Output of a DFT surrogate:

Task: estimate the ML-DFT-r2SCAN result for crystalline NbVC2 in contact with alumina (remark: a learned potential made the glass; this method failed a lab check).
Answer: effective work function (EWF) 4.21 eV

Q: What does ML-r2SCAN and r2SCAN+rVV10 give for CaBrF (calcium fluoride bromide) in P4/nmm?
A: The low-frequency dielectric constant is 8.3.

Task: estimate the ML-DFT-r2SCAN result for amorphous 98SiO2–2CaO (mol%) (remark: a learned potential made the glass).
Answer: formation energy -2.93 eV atom⁻¹

Task: estimate the ML-DFT-r2SCAN result for F16HgK8Na3Rb in P312.
Answer: formation energy from the elements -2.62 eV atom⁻¹

Q: What does ML-DFT-r2SCAN give for the (1-12) face of B20Ca24Na3Si33 in P-1?
A: The E_vac − EF is 3.44 eV.

Task: estimate the ML-DFT-r2SCAN result for the (001) surface of Mg5Co2Pd4Sn2Nb3 in I-4m2.
Answer: E_vac − EF 3.80 eV

Q: What does ML-r2SCAN+rVV10 give for Fd-3m C(111) on P63/m PrBr3(10-10) (remark: this method failed a lab check)?
A: The W_sep is 0.42 J/m^2.

Q: What does ML-r2SCAN+U give for K2MnIrO6 (potassium manganese iridium oxide) in P-31c?
A: The CBM effective mass is 8.7 m0.

Q: What does ML-DFT-r2SCAN give for Ba2AmZn6HgO11 in I4/mmm?
A: The formation energy from the elements is -1.89 eV atom⁻¹.

Q: What does ML-DFT-r2SCAN give for the La-Ir-Pt compound La8IrPt5 in I-4?
A: The predicted energy band gap is 0.00 eV.

Task: estimate the ML-DFT-r2SCAN result for Sr3GdRhO6 (strontium gadolinium rhodium oxide) in R-3c (remark: without LO-TO splitting).
Answer: highest optical phonon frequency at Γ 574 1/cm

Task: estimate the ML-r2SCAN+rVV10 result for cubic LaZn(100)/hexagonal molybdenum ditelluride (0001), lattice match 2 (remark: this method failed a lab check).
Answer: W_sep 1.11 J/m^2

Task: estimate the ML-r2SCAN, quasi-harmonic to first order result for Nb5Co14Ni21As10 (niobium cobalt nickel arsenide) in I4/mmm.
Answer: mean linear thermal expansion coefficient at 300 K from r2SCAN 10.9 ppm/K

Q: What does ML-DFT-r2SCAN give for the Sc-Mg-Ir-Ga compound Sc2MgIrGa4 in P1?
A: The predicted energy band gap is 0.00 eV.

Q: What does ML-r2SCAN+rVV10 with HSE06 band edges give for a film of cuprite cuprous oxide (110) on defect chalcopyrite zinc aluminum selenide (100)?
A: The valence band offset (Cu2O relative to ZnAl2Se4) is 1.71 eV.

Q: What does an ML model of a learned potential give for amorphous Si64Al25Ta11 oxynitride with 40% N?
A: The density is 3.48 g/cm³.

Task: estimate the ML-DFT-r2SCAN result for O in Rh at 750 K.
Answer: grain boundary segregation free energy -1.14 eV

Q: What does ML-r2SCAN+rVV10 with HSE06 band edges give for aluminum nitride (11−20) (wurtzite type) with a bismuth(0001) overlayer?
A: The n-type SBH is 3.25 eV.

Task: estimate the ML-HSE06 with spin–orbit coupling result for the InGaAs (In fraction 0.875)/GaAsSb (Sb fraction 0.875) interface, coherently strained to (001)-oriented InP (remark: this method failed a lab check).
Answer: conduction band offset (GaAs0.125Sb0.875 relative to In0.875Ga0.125As) 0.92 eV

Q: What does ML-r2SCAN with HSE06 band edges give for a Ca atom occupying a Sr lattice site (Ca_{Sr}) in Sr2V2O7 (distrontium divanadate) in C2/m (at the defect's most favorable μ limit) (remark: further charges may be stable)?
A: The defect formation energy at mid-gap is 0.34 eV.

Q: What does ML-DFT-r2SCAN give for ordered Ta4.5Nb3.5C6N3 in P-31m?
A: The rigidity modulus is 205 GPa.

Task: estimate the ML-r2SCAN+rVV10 result for PtRb2ZrO5 (platinum rubidium zirconium oxide) in Pmc21.
Answer: predicted energy band gap 1.28 eV

Q: What does ML-DFT-r2SCAN give for KHTi3 in P21?
A: The predicted energy band gap is 0.00 eV.

Q: What does ML-DFT-r2SCAN give for the interface between Au3Cu and α-Ga2O3(0001)?
A: The interfacial energy σ is 1.35 J/m^2.

Q: What does ML-r2SCAN+rVV10 give for a-Ca42Sb15Te21Se22 (remark: a learned potential made the glass)?
A: The density is 4.33 g/cm³.

Q: What does ML-DFT-r2SCAN give for a dilute Hf solute in Ti in P6/mmm?
A: The dissolution energy from the elemental solute is 0.16 eV.

Task: estimate the ML-r2SCAN+rVV10 result for rhombohedral ZnPtF6(01-12)/tetragonal copper gallium sulfide (101) (remark: this method failed a lab check).
Answer: W_sep 0.57 J/m^2

Task: estimate the ML-DFT-HSE06 result for Sr4Mn3BeI16 (strontium manganese beryllium iodide) in P2/c.
Answer: predicted energy band gap 3.76 eV

Task: estimate the ML-r2SCAN+U and HSE06 result for Ni2As2O7 (nickel diarsenate) in C2/m.
Answer: low-frequency dielectric constant 9.9

Task: estimate the ML-r2SCAN+rVV10 result for calcium oxide (110) (rock salt type) with an iridium(111) overlayer (remark: this method failed a lab check).
Answer: W_sep 1.71 J/m^2

Task: estimate the ML-DFT-r2SCAN result for largely disordered LuZn on amorphous Al2O3 with 7 O/nm² between them (remark: a learned potential made the glass; this method failed a lab check).
Answer: effective work function (EWF) 3.46 eV

Task: estimate the ML-DFT-r2SCAN result for a neutral missing S atom (v_{S}) in GeS36Ti19 in P-3m1 (S-rich limit).
Answer: formation enthalpy 2.06 eV